ML-r2SCAN meta-GGA gives a Sr8GdTmTa2O16(100) slab in P1 (from the bulk band edges) (remark: 4f levels left out) an ionization potential of 4.1 eV. ML-HSE06 hybrid DFT predicts that a CsNaMnAs2O6(011) slab in P21/c (from the bulk band edges) has an ionization potential of 5.2 eV. ML-HSE06 hybrid DFT gives a Ge2SiO4(110) slab in Pnma (from the bulk band edges) an ionization potential of 6.6 eV. ML-r2SCAN+rVV10 gives a C8H6ClNO2(021) slab in P212121 (from the bulk band edges) an ionization potential of 6.1 eV. ML-r2SCAN+U predicts that a CuMgCr2O8(110) slab in C2/m (from the bulk band edges) has an ionization potential of 8.7 eV. ML-HSE06 hybrid DFT gives a Nb2Ag6TeSe4O3(010) slab in Cmm2 (from the bulk band edges) an ionization potential of 5.7 eV. ML-HSE06 hybrid DFT predicts that a Cu2ZnGeSe2S2(100) slab in C2 (from the bulk band edges) has an ionization potential of 5.2 eV. ML-r2SCAN meta-GGA predicts that a Cs2PbTe4(210) slab in Pnma (from the bulk band edges) has an ionization potential of 4.2 eV. ML-r2SCAN meta-GGA gives the (2-1-14) surface of NaLi5Zn3S6 in P31m (from the bulk band edges) an ionization potential of 5.3 eV. ML-HSE06 hybrid DFT predicts that an Al5Ga5Sb6As4(100) slab in P-43m (from the bulk band edges) has an ionization potential of 5.1 eV. ML-r2SCAN meta-GGA predicts that a fluorite-type HgF2(211) slab (from the bulk band edges) has an ionization potential of 8.2 eV. ML-r2SCAN+rVV10 gives an ordered In0.25Al0.75P(210) slab in P-43m (from the bulk band edges) an ionization potential of 5.6 eV.